ML-r²SCAN gives trigonal Bi2O6Th (P-3m1) a heat of formation of -2.00 eV atom⁻¹.
ML-r²SCAN gives tetragonal Au4InNi4 (I4/mmm) a K0 of 163 GPa.
ML-r²SCAN predicts that orthorhombic Ga2SeTe2 (Imm2) (remark: without LO-TO splitting) has a highest-frequency Γ mode without LO–TO splitting of 259 cm⁻¹.
ML-r²SCAN gives Si(100) covered by Cr, with interfacial Be an interfacial energy γ of 0.97 J/m^2.
ML-GGA-PBEsol predicts that tetragonal FeHf2Si2 (P4/mbm) has an intrinsic resistivity at 300 K of 56 uOhm cm.
ML-r²SCAN predicts that cubic MgZn2 (Fd-3m) has an intrinsic resistivity at 300 K of 8.0 uOhm cm.
ML-r²SCAN+rVV10 with HSE06 band edges predicts that P213 ZrOS(110) on P63/mmc MoTe2(0001) has a valence band discontinuity ΔEv (positive if higher in ZrOS) of -1.63 eV.
ML-r²SCAN predicts that a Cu3Ca gate electrode on a-Al2O3 (remark: a learned potential made the glass) has an unrelaxed Wad of 2.02 J/m^2.
ML-r²SCAN predicts that amorphous Si-Al-Sr-O-N (cation ratio Si:Al:Sr = 57:35:8, N/(N+O) = 0.3) (remark: a learned potential made the glass) has a formation energy per atom of -2.40 eV atom⁻¹.
ML-r²SCAN predicts that the (001) surface of NaAg3Se2 (C2/m) has an ionization potential of 3.85 eV.
ML-r²SCAN with HSE06 band edges gives Hf2Ga on GaSb(110) (remark: this method failed a lab check) an n-type Schottky barrier height of 0.27 eV.
ML-r²SCAN+rVV10 gives columbite-type O6Ti2Zr(100) a surface energy per unit area of 1.54 J/m^2.
ML-r²SCAN+D4 gives LiAl3GeBiSb (R3m) a shear modulus of elasticity of 31.6 GPa.
ML-r²SCAN predicts that monoclinic Mg3Na3P2S9Sb(111) (P2_1/c) has a surface energy per unit area of 0.32 J/m^2.
ML-r²SCAN with HSE06 band edges predicts that Mg vacancy in MgCdSn2P4 (I-4) (in the growth that favours it most) (remark: further charges may be stable) has a defect formation enthalpy with the Fermi energy at midgap of 2.22 eV.
ML-r²SCAN predicts that orthorhombic As10Pd9(110) (Immm) has an E_vac − EF of 4.88 eV.
ML-r²SCAN gives orthorhombic Au8InSi2 (Cmmm) a heat of formation of -0.02 eV atom⁻¹.
ML-r²SCAN+U gives monoclinic GeNiO6Tl2 (C2) a mh* of 3.21 m_e.
ML-r²SCAN predicts that monoclinic Cs3Cu5O4 (P2_1/c) has an electronic part of the relative permittivity (εel) of 3.89.
ML-r²SCAN gives rhombohedral As2KPd4 (R-3m) a heat of formation of -0.44 eV atom⁻¹.
ML-r²SCAN+rVV10 gives the cubic ZnS(110)/hexagonal MoSe2(0001) interface (remark: this method failed a lab check) a work of separation W_sep of 0.26 J/m^2.
ML-HSE06 + SOC gives the interface of In0.125Al0.375Ga0.5As with Si1−xGex (x = 0.25), pseudomorphic on InP(110) (remark: this method failed a lab check) a conduction band discontinuity ΔEc (positive if higher in Si0.75Ge0.25) of -0.37 eV.
ML-r²SCAN+rVV10 with HSE06 band edges predicts that a hexagonal Ru(10-10)/monoclinic Cu2SnS3(010) Schottky contact (remark: this method failed a lab check) has an n-type Schottky barrier height of -0.13 eV.
ML-r²SCAN+rVV10 gives the (10-10) surface of Sr3Sm4O9 (R3) (from the bulk band edges) (remark: 4f levels left out) an ionization potential of 4.47 eV.
ML-r²SCAN predicts that triclinic Bi6La17LuO36 (P1) has an orientation-averaged linear expansion coefficient α(300 K) of 5.6 ×10⁻⁶ K⁻¹.
ML-r²SCAN and r²SCAN+rVV10 gives orthorhombic Al2As4Mg3 (Pnma) a static dielectric constant ε0 of 19.8.
ML-r²SCAN gives monoclinic B7Na5O14Rb2 (C2) a mh* of 15.1 m_e.
ML-HSE gives a vacant Pu site in monoclinic LaNa3Pu2Te6 (C2/m) (remark: further charges may be stable) a trap level Et − Ev (−/0) of 0.38 eV.
ML-r²SCAN+rVV10 gives the W(110)/MoSi2(001) (molybdenum disilicide type) interface (remark: this method failed a lab check) a work of separation W_sep of 4.87 J/m^2.
ML-r²SCAN gives trigonal Ca2Ga2NiPd3 (P3m1) a free-carrier plasma frequency of 5.43 eV.
ML-r²SCAN with HSE06's shift gives amorphous Ge–Sb–Se (21 at.% Ge, 37 at.% Sb and 42 at.% Se) (remark: a learned potential made the glass; this method failed a lab check) an estimated Tauc band gap of 0.63 eV.
ML-r²SCANh predicts that monoclinic O8SnZr3 (P2/m) has a static dielectric constant ε0 of 23.5.